Approximate values from a learned model for materials that may not exist (not calculations):

Calculations on CaZn2As2(10-11) covered by CaCl2(010) with ML-r²SCAN+rVV10 yield an interfacial dipole energy of 0.8 eV.
Calculations on Ba2SrSbAs [No. 36] with ML-r²SCAN+rVV10 and r²SCAN yield a polaron-renormalized hole effective mass of 0.7 m_e.
With ML-r2SCAN, we obtain for Sc8RuSn2 [No. 71] a Pugh's ratio B/G of 1.9.
With ML-r²SCAN+rVV10, we obtain for C10H26O6As2Sn [No. 2] an electron DOS mass m_de of 4 m_e.
With ML-r²SCAN shifted to the HSE06 gap, we obtain for K2RbMnCrO8 [No. 4] a long-wavelength refractive index of 1.9.
Calculations on CaZn4Pd5 [P4/mmm] with ML-r2SCAN yield an interband imaginary permittivity ε″ at 3 eV of 8.
Calculations on Sn2Ge6Sb4H3Cl [No. 99] with ML-r²SCAN+rVV10 yield an elastic stiffness C44 of 13 GPa.
Calculations on Sr2MgSiH10Pd [P21] with ML-r²SCAN shifted to the HSE06 gap + spin-orbit coupling yield a limiting efficiency of a 0.5-micrometre-thick solar cell based on the direct absorption spectrum of 11 %.
Calculations on LaBe2Al4Si [No. 129] with ML-r2SCAN yield an Im(ε) at 633 nm of 28.
Calculations on HfTi2Sc3PdAs4 [No. 6] with ML-r2SCAN yield a Debye temp. of 386 K.
With ML-r²SCAN shifted to the HSE06 gap, we obtain for BiSbO4 [I41/amd] an ordinary refractive index at 589 nm of 2.2.
With ML-r2SCAN, we obtain for MgZn4Se5 [No. 156] a largest longitudinal component of the piezoelectric stress tensor in any direction of 0.2 C/m².